## ZrInAgS₄ (Imma, #74)
ML-r2SCAN+rVV10 results
G: 21.2 GPa

## BeCaB₄O₈ (P2₁, #4)
ML-r²SCAN results
electronic contribution to the dielectric constant: 2.94

## AuBi₂Sn₂InCa₂ (I4/mmm, #139)
ML-r²SCAN results
plasma energy ħω_p: 5.49 eV

## amorphous Sb14Ge6Te49S31
an ML model of a learned potential results
mass density ρ_m: 4.86 g/cm^3

## Bi₃Ba₈AsTe₂ (P1, #1)
ML-r²SCAN results
estimated band gap E_g: 1.23 eV

## InAu₂Ba₂ (P-3m1, #164)
ML-r²SCAN results
E_f: -0.65 eV per atom

## LaAl₀.₅Lu₀.₅O₃/KNbO₃ interface on a (001) SrTiO₃ substrate
an ML model of a dielectric-dependent hybrid + spin-orbit coupling results
remark: this method failed a lab check
conduction band step from LaAl₀.₅Lu₀.₅O₃ to KNbO₃: -3.90 eV

## Zn (P63/mmc), Zn migration by the interstitial mechanism, path: the easiest
ML-r2SCAN on a learned potential's paths results
migration energy: 0.01 eV

## Dy3MnSb6PIr7 (I4/mmm), (112) surface
ML-r²SCAN results
work function φ: 4.31 eV

## Fm-3m PtIn2(110) on I4/mmm MoSi2(001)
ML-r2SCAN+rVV10 results
remark: this method failed a lab check
work of separation W_sep: 2.20 J/m2

## PtCaSi (P2₁3, #198)
ML-r²SCAN results
room-temperature resistivity: 26.3 μΩ-cm

## β-(Al₀.₁₂₅Ga₀.₈₇₅)₂O₃/β-Al₁.₂₅In₀.₂₅Ga₀.₅O₃ interface on a (001) β-Lu₂O₃ substrate
an ML model of a dielectric-dependent hybrid + spin-orbit coupling results
remark: this method failed a lab check
conduction band step from β-Al₀.₂₅Ga₁.₇₅O₃ to β-Al₁.₂₅In₀.₂₅Ga₀.₅O₃: 0.50 eV